Estimated by a model fitted to DFT

crystal; symmetry; system; theory; result
MgO; -; substitutional Ti on the Mg sublattice diffusing with a Mg vacancy carrying total charge -1, rock-salt; surrogate HSE06; migration barrier 2.8 eV
bixbyite In2O3; Ia-3; Sr at an In site paired with a F_i interstitial; ML-predicted HSE06; complex binding energy for total charge +1 0.91 eV